Ca2Ta2O7 (C2/m), iron-on-tantalum substitution
functional: ML-DD-RSH-CAM
remark: further charges may be stable
(+/0) donor level above the valence band: 1.9 eV

Sr4RhTaO8 (Cmmm), C on O's site
functional: ML-r2SCAN with HSE06 band edges
remark: further charges may be stable
(+/0) donor level above the valence band: 1.1 eV

CdSbS2Cl (Pnma), tellurium-on-antimony substitution
functional: ML-r2SCAN with HSE06 band edges
remark: further charges may be stable
(+/0) donor level above the valence band: 1.6 eV

Ba4O(SeO3)Se2 (Pm), vacant oxygen site
functional: ML-hybrid DFT (HSE06)
remark: further charges may be stable
(+/0) donor level above the valence band: 0.4 eV